Compound  Space group  Method  Heat of formation [eV atom⁻¹]
K2Zn4SnPo4  Cm  ML-r²SCAN  -0.45
W2IrB6  Cmcm  ML-r²SCAN  -0.30
W2O3(VO4)2  Fmm2  ML-r²SCAN  -2.34
Sr8Bi4O17  Cm  ML-r²SCAN  -2.20
ErIn4Co2Ge2Ru4  P-3m1  ML-r²SCAN  -0.19
MgZr2Pt3  P4/mmm  ML-r²SCAN  -0.98
Ca10(AsO4)6(O2)  P1  ML-r2SCAN+rVV10  -2.55
SnNiB2  Pmn2_1  ML-r²SCAN  0.04
Ca2HCl2F  P4/nmm  ML-r²SCAN  -2.67
La7HoSn3B4  I4mm  ML-r²SCAN  -0.57
V4GeC2  R-3m  ML-r²SCAN  -0.50
Ru3RhAs9Ca3  R3  ML-r²SCAN  -0.69
Ta3N  Fddd  ML-r²SCAN  -0.73
Hf4NiPt  I422  ML-r²SCAN  -0.56
BiInSe2  R3m  ML-r2SCAN+rVV10  -0.42
CaPdPtSi2  I-4m2  ML-r²SCAN  -0.90